{"compound": "Ca3GeTe4", "space_group": "Cmmm", "method": "ML-r2SCAN+rVV10 shifted to the HSE06 gap", "onset of direct absorption at 10 per μm [eV]": 2.70}
{"compound": "Ga7 Pt7 Zr6", "space_group": "Pmmn, #59", "method": "ML-r2SCAN", "resistivity times mean free path [×10⁻¹⁶ Ω m²]": 29.4}
{"compound": "ordered Rb0.5Cs0.5NH2", "space_group": "P2_1/c, #14", "method": "ML-r2SCAN+rVV10 shifted to the HSE06 gap", "predicted onset above band gap [eV]": 0.188}
{"compound": "CuMnSiSe3", "space_group": "Cc", "method": "ML-r2SCAN", "volume [Å³ per atom]": 22.5}
{"compound": "As2 Ba1 Sn2", "space_group": "P4_2mc, #105", "method": "ML-r2SCAN+rVV10 and r2SCAN", "mean longitudinal polar phonon [meV]": 16.6}
{"compound": "C2 Ir4 La3 Mg1 Si6 Y2", "space_group": "Cm, #8", "method": "ML-r2SCAN", "remark": "probably metallic, and in good metals electrons carry most of the heat", "minimum lattice thermal conductivity [W/(m K)]": 0.86}
{"compound": "Mo1 P4 S12", "space_group": "P-1, #2", "method": "ML-r2SCAN+U", "Poisson ratio": 0.267}
{"compound": "Ca5 In1 Zn4", "space_group": "P4/mmm, #123", "method": "ML-r2SCAN", "Poisson ratio": 0.231}
{"compound": "Ni2TiAl", "space_group": "P63/mmc", "method": "ML-r2SCAN", "permittivity at 633 nm (ε1)": 11.9}
{"compound": "O6 Ru1 Sr2 Tc1", "space_group": "P2_1/c, #14", "method": "ML-r2SCAN+U", "largest spin moment within a sphere [μB]": 1.56}
{"compound": "Ga1 Pt7", "space_group": "Fm-3m, #225", "method": "ML-r2SCAN", "reflectance (450 nm) [%]": 63.1}
{"compound": "CaPd4Pt8", "space_group": "I4/mmm", "method": "ML-r2SCAN", "mean interband ε2 from 800 to 2500 nm": 65.5}
{"compound": "Nb2Cu2Pt", "space_group": "P4/mbm", "method": "ML-r2SCAN", "highest plasma frequency [eV]": 4.22}
{"compound": "HfH6WC2O6", "space_group": "Ama2, #40", "method": "ML-r2SCAN shifted to the HSE06 gap", "Abbe number": 33.4}
{"compound": "Ba4 Mg1 Ni1", "space_group": "F-43m, #216", "method": "ML-r2SCAN", "states at Fermi level [per eV per atom]": 0.78}
{"compound": "As1 Nb8", "space_group": "P-1, #2", "method": "ML-r2SCAN+rVV10", "volume [Å³ per atom]": 17.6}